# Surrogate-model predictions for possibly hypothetical materials

According to ML-r2SCAN, a-Ta0.44Nb0.34W0.22O2.61 (remark: a learned potential made the glass) has a dielectric constant κ (static) of 17.8.
At the ML-r2SCAN level, a-C<sub>36</sub>H<sub>51</sub>Si<sub>13</sub> (2.080 g/cm3) (remark: a learned potential made the glass) shows a dielectric constant κ (static) of 5.49.
At the ML-r2SCAN level, amorphous In38Co25Mg21Sn16 oxide (remark: a learned potential made the glass) shows a dielectric constant κ (static) of 14.4.
According to ML-r2SCAN, a-Te0.63Se0.28Ge0.09 (remark: a learned potential made the glass) has a dielectric constant κ (static) of 25.7.
At the ML-r2SCAN level, amorphous silicon boron aluminum oxynitride (Si0.62B0.31Al0.07O1.061N0.499) (remark: a learned potential made the glass) shows a dielectric constant κ (static) of 4.94.
At the ML-r2SCAN level, a-Zr0.81W0.19Ox (remark: a learned potential made the glass) shows a dielectric constant κ (static) of 20.8.
According to ML-r2SCAN, a-Mg0.54Se0.26Te0.2 (remark: a learned potential made the glass) has a dielectric constant κ (static) of 12.2.
According to ML-r2SCAN, a-Al0.52Si0.31Ge0.17O1.74 (remark: a learned potential made the glass) has a dielectric constant κ (static) of 6.55.